According to ML-r²SCAN, Y2OS2 (P21/c) has an effective mass (holes) of 1.08 m_e.
At the ML-r²SCAN level, Sr6BiGa(AlS3)6 (R-3) shows an effective mass (holes) of 4.2 m_e.
According to ML-r²SCAN, MgAs2S4 (C2/m) has an effective mass (holes) of 0.89 m_e.
According to ML-r²SCAN+rVV10, C12H12Cl4N2Pb (P-1) has an effective mass (holes) of 3.17 m_e.
At the ML-r²SCAN+rVV10 level, C4H10MgN2O10 (C2/c) shows an effective mass (holes) of 10.5 m_e.
At the ML-r²SCAN+rVV10 level, Sr21Zn4B12Te2S41 (C2/c) shows an effective mass (holes) of 5.7 m_e.
At the ML-r²SCAN level, the aluminum hafnium sulfide Al2HfS5 (Cmc21) shows an effective mass (holes) of 1.04 m_e.
According to ML-r²SCAN+U, the strontium niobium ruthenium oxide SrNbRuO6 (P312) has an effective mass (holes) of 7.0 m_e.
At the ML-r²SCAN+rVV10, averaged at 300 K level, Cd3Ga3P5Rh2S11 (P-1) shows a mean hole effective mass m_h* of 1.74 m_e.
According to ML-r²SCAN+U+rVV10, the potassium sodium chromium chloride K2NaCrCl6 (Fm-3m) has an effective mass (holes) of 2.65 m_e.
At the ML-r²SCAN level, Rb2Pa(PO4)2 (P-3) shows an effective mass (holes) of 48 m_e.
At the ML-r²SCAN+rVV10 level, Ba3GeS5 (Pnma) shows an effective mass (holes) of 1.66 m_e.
At the ML-r²SCAN+rVV10 level, La5Sc5P2Br9N2Cl9 (P-1) shows an effective mass (holes) of 5.1 m_e.
According to ML-r²SCAN+rVV10, Na2CdPtBr3Cl7 (P-1) has an effective mass (holes) of 3.7 m_e.
According to ML-r²SCAN, Na4MnN3 (C2/c) has an effective mass (holes) of 4.9 m_e.
At the ML-r²SCAN level, the Ti-Ir-Zn-Ga compound TiIrZnGa (F-43m) shows an effective mass (holes) of 0.79 m_e.